Machine-learning estimates, not calculations

When O-vacancy-assisted migration of O-site N in rutile germanium oxide (+3 charge state) is calculated with ML-predicted r²SCAN, the migration barrier is 2.27 eV.